Learned estimates of DFT results for materials that may not exist (not calculations).

We ran ML-r2SCAN on a crystalline Zr3NbC4/a-Al2O3 gate stack (remark: a learned potential made the glass; this method failed a lab check) and found that its effective gate work function φm,eff is 4.09 eV. We ran ML-r2SCAN on a Pd3Zr/a-HfO2 gate stack (remark: a learned potential made the glass; this method failed a lab check) and found that its effective gate work function φm,eff is 4.17 eV. When an Ag3Au/a-Al2O3 gate stack, with 4.5 interfacial O atoms per nm² is calculated with ML-r2SCAN (remark: a learned potential made the glass; this method failed a lab check), the effective gate work function φm,eff is 5.95 eV. We ran ML-r2SCAN on Cd3Y on amorphous ZrO2 (remark: a learned potential made the glass; this method failed a lab check) and found that its effective gate work function φm,eff is 3.61 eV.